| Crystal | Functional | Remark | Separation work [J/m2] |
|---|---|---|---|
| Fm-3m PbTe(100) on P-3m1 HfS2(0001) | ML-r²SCAN+rVV10 | this method failed a lab check | 0.30 |
| ZnGa2O4(110)/perovskite CaSnO3(010) stack | ML-r²SCAN+rVV10 | this method failed a lab check | 1.89 |
| Hf(10-10)/YCrO3(110) stack | ML-r²SCAN+rVV10 | this method failed a lab check | 3.48 |
| GaAs(110)/Si(111) stack | ML-r²SCAN+rVV10 | this method failed a lab check | 1.88 |
| P42/mnm SnO2(100) on Fm-3m MgO(100), fit 2 | ML-r²SCAN+rVV10 | this method failed a lab check | 1.03 |
| monoclinic HfO2(111)/Sr2ZnN2(001) stack | ML-r²SCAN+rVV10 | this method failed a lab check | 0.80 |
| Cr3C(011)/Lu2O3(100) stack, coincidence cell 3 | ML-r²SCAN+rVV10 | this method failed a lab check | 2.29 |
| YCo5(10-10)/TiN(100) stack | ML-r²SCAN+rVV10 | this method failed a lab check | 2.45 |
| GdSb(100)/MnF2(100) stack | ML-r²SCAN+rVV10 | this method failed a lab check | 0.87 |
| NdHg(110)/PbS(100) stack | ML-r²SCAN+rVV10 | this method failed a lab check | 1.39 |
| Fm-3m LaS(100) on P21/c Ba2TiO4(001), fit 2 | ML-r²SCAN+rVV10 | this method failed a lab check | 0.67 |
| Pnma SrH2(001) on P-3m1 BaMg2Bi2(0001) | ML-r²SCAN+rVV10 | this method failed a lab check | 0.93 |
| 4H SiC(0001)A/ZnGa2O4(111) stack, coincidence cell 2 | ML-r²SCAN+rVV10 | this method failed a lab check | 4.69 |
| NiGe(101)/GdTaO4(010) stack | ML-r²SCAN+rVV10 | this method failed a lab check | 0.73 |
| TlSe(100)/RbLaO2(0001) stack | ML-r²SCAN+rVV10 | this method failed a lab check | 0.34 |
| Bi2Te3(0001)/Fe3Al(110) stack | ML-r²SCAN+rVV10 | this method failed a lab check | 1.51 |
| In2O3(100)/hexagonal BN(0001) stack | ML-r²SCAN+rVV10 | this method failed a lab check | 0.59 |
| LaCrO3(100)/CuInS2(110) stack | ML-r²SCAN+rVV10 | this method failed a lab check | 1.29 |
| BeTe(110)/InGaP2(001) [zincblende (100)] stack | ML-r²SCAN+rVV10 | this method failed a lab check | 0.66 |
| hexagonal GaN(10-10)/MgI2(01-11) stack | ML-r²SCAN+rVV10 | this method failed a lab check | 0.68 |
| SrSnO3(010)/ZnP2(001) stack | ML-r²SCAN+rVV10 | this method failed a lab check | 1.32 |
| SmSF(001)/ZnGa2Te4(100) stack | ML-r²SCAN+rVV10 | this method failed a lab check | 0.21 |
| hexagonal CdS(0001)A/cubic HfSi2(110) stack, coincidence cell 3 | ML-r²SCAN+rVV10 | this method failed a lab check | 1.49 |
| TbPO4(100)/RuP2(101) stack | ML-r²SCAN+rVV10 | this method failed a lab check | 0.87 |